Estimated by a model fitted to DFT

Q: What does surrogate HSE06 give for the V_Si-K_i pair in α-quartz SiO2 (P3221) (remark: shallow levels aren't counted)?
A: The transition level for +1/0 relative to the VBM is 2.05 eV.